Estimated by a model fitted to DFT

Crystal  Theory  Remark  Result
MgSb<sub>2</sub>O<sub>6</sub>(101) covered by Ta<sub>2</sub>N(0001)  surrogate r²SCAN+rVV10  this method failed a lab check: work of separation  work per unit area to separate the interface into two free surfaces 4.1 J m⁻²
RuAl(110)/OsO<sub>2</sub>(110)  surrogate r²SCAN+rVV10  this method has passed no lab check, and failed one on pairs that react  reversible work per unit area to separate the interface into two free surfaces 2.78 J m⁻²